Estimates, from a fitted model

# ML-estimated band gap [electron-volts]; ML-estimated bulk modulus [GPa]; ML-estimated formation energy [eV per atom]; ML-estimated shear modulus G [GPa]; ML-estimated dielectric constant ε_∞
Lu3TaO7: 4.4 155 -3.67 88 4.2
Cd0.97In0.03S: 2.5 60 -0.77 17.3 5.2
Ag2SnHgS4: 1.4 49.3 -0.30 14.6 7.1
Tl2GeS3: 2.1 20.7 -0.44 9.0 6.7
LiNO2: 3.1 25.7 -1.00 14.8 2.5
Li3TaS4: 3.3 22.1 -1.34 11.7 4.0
Ge0.92Sn0.08S: 1.5 34.5 -0.35 20.4 11
orthorhombic Bi0.81Sb1.19Se3 (Pnma, No. 62): 0.9 34.0 -0.27 15.0 16
Zn0.9Sr0.1S: 3.3 70 -1.15 29.3 5.1
LiSi2BS6: 3.8 31.3 -0.88 17.4 4.7
CaGd2Se4: 2.2 58 -2.14 25.6 6.8
BaH5C2SeBrN6: 3.5 21.9 -0.28 9.2 3.4
Ba3Bi2WO9: 2.6 89 -2.38 40.2 5.4
EuScAgS3: 1.8 64 -1.79 33.2 7.3
CeCr0.09Al2.91Pb2O8: 3.5 72 -2.81 39.5 3.7
orthorhombic In2PbO4 (Pnma, No. 62): 2.8 138 -1.68 50 5.2
Hg0.76Cd0.24Se: 0.45 53 -0.32 15.2 10
Sn0.88Fe0.12O2: 3.5 214 -1.92 95 4.2
HfSnTe4: 0.40 28.1 -0.60 17.7 14
tetragonal Cd0.09Mn0.91Ga2S4 (I-4, No. 82): 3.5 49.5 -0.95 24.3 5.3
Cs2Sn3(SbSe5)2: 1.6 18.2 -0.59 10.5 7.4
SrAl2O3F2: 7.5 112 -3.71 63 2.6
tetragonal InCuTe0.04Se1.96 (I-42d, No. 122): 1.0 56 -0.52 21.9 8.0
Pb2ScO4: 2.7 60 -2.09 28.0 5.1